Machine-learning estimates, not calculations

We ran ML-r2SCAN+rVV10 on hexagonal MnTe(10-10)/cubic LaAlO3(110) and found that its ideal work of separation is 0.47 J/m².